Estimates from a network trained on simulations for real and hypothetical materials (not simulated directly):

ML-r2SCAN with HSE06 band edges run on ZrRuSi on Si(111), with segregated Li (remark: this method failed a lab check) finished: electron barrier height = 0.33 eV
ML-DFT (r2SCAN) run on SiO(SO4) (space group C2/c), (110) face finished: E_vac − E_VBM = 9.66 eV